Estimates for ideal, clean interfaces

According to surrogate r²SCAN+rVV10, P4/nmm LaOCl(001) on R3m Sb2TeSe2(0001) has an ideal work of separation (W_sep) of 0.22 J m⁻².
According to surrogate r²SCAN+rVV10, a LaBi(100)/MgTe2(100) stack (remark: this method failed a lab check: work of separation) has an ideal work of separation (W_sep) of 0.62 J m⁻².
At the surrogate r²SCAN+rVV10 level, a V3B2(100)/SiSe2(110) stack (remark: this method failed a lab check: work of separation) shows an ideal work of separation (W_sep) of 2.1 J m⁻².
According to surrogate r²SCAN+rVV10, a ScGe2(001)/BaMg2Sb2(10-11) stack (remark: this method failed a lab check: work of separation) has an ideal work of separation (W_sep) of 0.93 J m⁻².
According to surrogate r²SCAN+rVV10, a PdCoO2(0001)/SrH2(100) stack (remark: this method failed a lab check: work of separation) has an ideal work of separation (W_sep) of 2.8 J m⁻².
At the surrogate r²SCAN+rVV10 level, a Ca(110)/cubic ZnS(110) stack (remark: this method failed a lab check: work of separation) shows an ideal work of separation (W_sep) of 1.71 J m⁻².
According to surrogate r²SCAN+rVV10, I4/mmm NbGa3(101) on Pnma ZrGe(001) has an ideal work of separation (W_sep) of 2.44 J m⁻².
At the surrogate r²SCAN+rVV10 level, a TiW(110) [bcc (110)]/hexagonal NbN(10-12) stack shows an ideal work of separation (W_sep) of 4.61 J m⁻².
According to surrogate r²SCAN+rVV10, a CoCr2O4(111)/NaBiO3(0001) stack has an ideal work of separation (W_sep) of 0.36 J m⁻².
At the surrogate r²SCAN+rVV10 level, Pm-3m TbHg(100) on I4/m Hf5Te4(100) shows an ideal work of separation (W_sep) of 1.7 J m⁻².
According to surrogate r²SCAN+rVV10, a cubic GaN(110)/PbSe(110) stack has an ideal work of separation (W_sep) of 1.21 J m⁻².
At the surrogate r²SCAN+rVV10 level, Sn(100) in contact with Al-terminated Ti2AlC(0001) (211 MAX structure) (remark: this method has passed no lab check, and failed one on pairs that react) shows a separation work of 1.51 J m⁻².
According to surrogate r²SCAN+rVV10, a K3OI(100)/Ba3GeO(010) stack has an ideal work of separation (W_sep) of 0.89 J m⁻².
According to surrogate r²SCAN+rVV10, a V5Si3(110)/NbSi2(10-10) stack has an ideal work of separation (W_sep) of 4.24 J m⁻².
According to surrogate r²SCAN+rVV10, Fd-3m TiW(111) [bcc (111)] on P63/mmc Co(10-10) has an ideal work of separation (W_sep) of 4.81 J m⁻².
At the surrogate r²SCAN+rVV10 level, a Ni(100)/Co2Si(001) stack shows an ideal work of separation (W_sep) of 4.58 J m⁻².